Estimated by a model fitted to DFT

## rhombohedral LaAlO3 (R-3c), B on La's site next to Sn on La's site
surrogate HSE06 results
binding energy Eb for B_La′′ + Sn_La′ → (B_La–Sn_La)′′′ (isolated defects minus complex): 0.7 eV

## h-boron nitride (P63/mmc), Si–Cr defect pair (Si_N–Cr_i)
estimated HSE06 results
remark: shallow levels aren't counted
charge-state transition level (+2/+1) under the CBM: 4.77 eV

## wurtzite GaN (P63mc), Cd on Ga's site next to Cu on Ga's site
ML-estimated HSE06 results
binding energy Eb for Cd_Ga′ + Cu_Ga′′ → (Cd_Ga–Cu_Ga)′′′ (isolated defects minus complex): -0.9 eV

## β-gallium(III) oxide (C2/m), N–O defect pair (N_i–O_i)
surrogate HSE06 results
binding energy Eb for neutral defects (isolated defects minus complex): 0.65 eV

## cubic copper(I) oxide (Pn-3m), interstitial Fe diffusion, cuprite, doubly positive
surrogate r2SCAN results
migration barrier: 0.6 eV

## cubic cadmium telluride (F-43m), interstitial S diffusion, zinc-blende, doubly positive
surrogate r2SCAN results
migration barrier: 0.67 eV

## zinc blende boron arsenide, Cl–O defect pair (Cl_As–O_As)
ML-predicted HSE06 results
remark: shallow levels aren't counted
charge-state transition level (+1/0) referenced to the VBM: 1.31 eV

## 4H-SiC (P63mc), Ba on Si's site next to Sc on Si's site
ML-HSE06 results
binding energy Eb for EF = Ev + Eg/2 (isolated defects minus complex): 0.17 eV

## zinc blende Si0.5Ge0.5 (F-43m), B–N defect pair (B_Ge–N_Ge), atomically ordered alloy
ML-HSE06 results
remark: shallow levels aren't counted
charge-state transition level (0/-1) referenced to the VBM: 0.59 eV

## hexagonal beryllia (P63mc), F–vacancy pair moving on the O sublattice, wurtzite, singly positive
estimated r2SCAN results
migration barrier: 4.85 eV

## monoclinic ordered Hf0.5Zr0.5O2 (Pc), Na–Zn defect pair (Na_Hf–Zn_Hf), atomically ordered alloy
ML-HSE06 results
remark: shallow levels aren't counted
charge-state transition level (+1/0) under the CBM: 4.84 eV

## c-silicon, Be–N defect pair (Be_Si–N_i)
estimated HSE06 results
binding energy Eb for neutral defects (isolated defects minus complex): 2.24 eV

## monoclinic hafnia (P21/c), B–Ca defect pair (B_Hf–Ca_Hf)
ML-HSE06 results
remark: shallow levels aren't counted
charge-state transition level (-1/-3) referenced to the VBM: 1.92 eV

## cubic carbon (Fd-3m), I–F defect pair (I_C–F_i)
ML-estimated HSE06 results
remark: shallow levels aren't counted
charge-state transition level (+2/+1) under the CBM: 3.21 eV

## α-quartz SiO2 (P3221), As on Si's site next to interstitial Na
surrogate HSE06 results
binding energy Eb for As_Si^× + Na_i^• → (As_Si–Na_i)^• (isolated defects minus complex): 0.32 eV

## wurtzite aluminum nitride (P63mc), C–vacancy defect pair (C_Al–v_N)
estimated HSE06 results
binding energy Eb for EF = Ev + Eg/2 (isolated defects minus complex): 1.15 eV

## alpha-aluminum oxide, Fe–vacancy defect pair (Fe_Al–v_O)
surrogate HSE06 results
remark: shallow levels aren't counted
charge-state transition level (+2/+1) under the CBM: 5.57 eV

## cubic gallium(III) phosphide (F-43m), interstitial Ru diffusion, zinc-blende, doubly positive
surrogate HSE06 results
migration barrier: 1.39 eV

## monoclinic zirconium dioxide (P21/c), S–Si defect pair (S_O–Si_Zr)
estimated HSE06 results
remark: shallow levels aren't counted
charge-state transition level (+2/0) referenced to the VBM: 2.08 eV

## La2O3 (P-3m1), As migration by the vacancy mechanism, hexagonal, on O's site, paired with a vacancy of O, charge -1
surrogate HSE06 results
migration barrier: 2.96 eV

## diamond-cubic germanium, B–F defect pair (B_Ge–F_i)
ML-estimated HSE06 results
remark: shallow levels aren't counted
charge-state transition level (0/-2) under the CBM: 0.17 eV

## tetragonal titania (P42/mnm), Te–vacancy pair moving on the O sublattice, rutile, doubly positive
ML-estimated r2SCAN results
migration barrier: 2.15 eV

## 2H-tungsten disulphide (P63/mmc), Cl–Ti defect pair (Cl_S–Ti_W)
ML-estimated HSE06 results
remark: shallow levels aren't counted
charge-state transition level (0/-1) referenced to the VBM: 0.16 eV

## cubic gallium monoarsenide, complex of F incorporated on the As sublattice and Br incorporated on the As sublattice
ML-estimated HSE06 results
binding energy Eb for Br_As^•• + F_As^× → (Br_As–F_As)^•• (isolated defects minus complex): 0.72 eV